Surrogate-model predictions

{"formula": "ErMg(100) [Pm-3m]/Ge4As2Te7(0001) [R-3m] interface", "xc": "surrogate r²SCAN+rVV10", "remark": "this method failed a lab check: work of separation", "work of separation [J/m^2]": 2.7}
{"formula": "Nd(0001) [P63/mmc]/Cu3Sn(001) [Pmmn] interface", "xc": "surrogate r²SCAN+rVV10", "work of separation [J/m^2]": 2.34}
{"formula": "V2AlC(0001) [P63/mmc]/SnO(001) [P4/nmm] interface", "xc": "surrogate r²SCAN+rVV10", "remark": "this method failed a lab check: work of separation", "work of separation [J/m^2]": 1.81}
{"formula": "BaHCl(001) [P4/nmm]/BiOF(001) [P4/nmm] interface", "xc": "surrogate r²SCAN+rVV10", "work of separation [J/m^2]": 0.31}
{"formula": "TiO(201) [C2/m]/LaS(100) [Fm-3m] interface", "xc": "surrogate r²SCAN+rVV10", "work of separation [J/m^2]": 1.6}
{"formula": "Ca(001)/FeB-type TiB(210)", "xc": "surrogate r²SCAN+rVV10", "remark": "this method has passed no lab check, and failed one on pairs that react", "work of separation [J/m^2]": 2.04}
{"formula": "Rb2PtCl6(110) [Fm-3m]/SiC2N4(110) [Pn-3m] interface", "xc": "surrogate r²SCAN+rVV10", "work of separation [J/m^2]": 0.58}
{"formula": "Pd(001)/SiO2(111) (α-cristobalite type)", "xc": "surrogate r²SCAN+rVV10", "remark": "this method failed a lab check: a work of adhesion's change between two substrates", "work of separation [J/m^2]": 0.85}
{"formula": "YSi(111) [Cmcm]/CaF2(111) [Fm-3m] interface", "xc": "surrogate r²SCAN+rVV10", "remark": "this method failed a lab check: work of separation", "work of separation [J/m^2]": 0.68}
{"formula": "FePt(001) [P4/mmm]/YSi(111) [Cmcm] interface", "xc": "surrogate r²SCAN+rVV10", "work of separation [J/m^2]": 4.1}
{"formula": "Pt2B(0001) [P63/mmc]/AgScSe2(0001) [P-3m1] interface", "xc": "surrogate r²SCAN+rVV10", "remark": "this method failed a lab check: work of separation", "work of separation [J/m^2]": 1.59}
{"formula": "BaTiO3(110) [P4mm]/YSF(10-10) [P63/mmc] interface", "xc": "surrogate r²SCAN+rVV10", "work of separation [J/m^2]": 1.17}
{"formula": "ScVO4(101) [I41/amd]/BAsO4(100) [I-4] interface", "xc": "surrogate r²SCAN+rVV10", "work of separation [J/m^2]": 0.5}
{"formula": "ZrIr3(100) [Pm-3m]/CaTe(100) [Fm-3m] interface", "xc": "surrogate r²SCAN+rVV10", "remark": "this method failed a lab check: work of separation", "work of separation [J/m^2]": 2.02}
{"formula": "AgScO2(0001) [R-3m]/PbSb2O6(11-20) [P-31m] interface", "xc": "surrogate r²SCAN+rVV10", "work of separation [J/m^2]": 1.1}
{"formula": "ZrC(100) [Fm-3m]/BiVO4(010) [C2/c] interface", "xc": "surrogate r²SCAN+rVV10", "remark": "this method failed a lab check: work of separation", "work of separation [J/m^2]": 1.28}
{"formula": "SrP(10-10) [P-62m]/K2HgO2(001) [I4/mmm] interface", "xc": "surrogate r²SCAN+rVV10", "work of separation [J/m^2]": 0.52}
{"formula": "Fm-3m Cu(110) on I41/a BaAu2O4(100)", "xc": "surrogate r²SCAN+rVV10", "remark": "this method failed a lab check: work of separation", "work of separation [J/m^2]": 2.87}
{"formula": "C(0001) [P63/mmc]/CdCN2(01-12) [R-3m] interface", "xc": "surrogate r²SCAN+rVV10", "remark": "this method failed a lab check: work of separation", "work of separation [J/m^2]": 0.41}
{"formula": "Pm-3m TmIn3(110) on Pm-3m K3AuO(110)", "xc": "surrogate r²SCAN+rVV10", "remark": "this method failed a lab check: work of separation", "work of separation [J/m^2]": 0.92}
{"formula": "Y3Ge5(010) [Fdd2]/TiS2(0001) [P-3m1] interface", "xc": "surrogate r²SCAN+rVV10", "remark": "this method failed a lab check: work of separation", "work of separation [J/m^2]": 1.17}
{"formula": "SnO2(100) [P42/mnm]/V2O5(001) [P21/m] interface", "xc": "surrogate r²SCAN+rVV10", "work of separation [J/m^2]": 0.22}
{"formula": "P63/mmc MoTe2(0001) on R-3m KLaTe2(0001)", "xc": "surrogate r²SCAN+rVV10", "work of separation [J/m^2]": 0.22}
{"formula": "R-3m PdCoO2(01-15) on Fm-3m NdTe(100)", "xc": "surrogate r²SCAN+rVV10", "work of separation [J/m^2]": 2.67}
{"formula": "ZrO2(001) [P42/nmc]/ZnGa2S4(100) [I-4] interface", "xc": "surrogate r²SCAN+rVV10", "work of separation [J/m^2]": 1.06}
{"formula": "Pt2Si(101) [I4/mmm]/VB(010) [Cmcm] interface", "xc": "surrogate r²SCAN+rVV10", "work of separation [J/m^2]": 3.83}
{"formula": "I41/amd Sn(110) on I4/mmm La2BiO2(103)", "xc": "surrogate r²SCAN+rVV10", "work of separation [J/m^2]": 0.87}
{"formula": "P63/mmc TiSe(10-10) on R3m InSe(0001)", "xc": "surrogate r²SCAN+rVV10", "remark": "this method failed a lab check: work of separation", "work of separation [J/m^2]": 0.25}
{"formula": "R-3c LaCuO3(01-12) on Fm-3m Ni(110)", "xc": "surrogate r²SCAN+rVV10", "work of separation [J/m^2]": 3.55}
{"formula": "LaSe(100) [Fm-3m]/Nb2AlC(0001) [P63/mmc] interface", "xc": "surrogate r²SCAN+rVV10", "work of separation [J/m^2]": 2.12}
{"formula": "Zr5Te4(100) [I4/m]/Ca(110) [Fm-3m] interface", "xc": "surrogate r²SCAN+rVV10", "work of separation [J/m^2]": 1.12}
{"formula": "Im-3m Mo(100) on Ama2 Sr2SnS4(100)", "xc": "surrogate r²SCAN+rVV10", "remark": "this method failed a lab check: work of separation", "work of separation [J/m^2]": 2.17}